LaW₈O₂₄ (I4/mmm, No. 139)
functional: ML-r²SCAN+U
maximum Drude plasma frequency: 3.40 eV

Sc₃PdB (Imma, No. 74)
functional: ML-r²SCAN
maximum Drude plasma frequency: 2.40 eV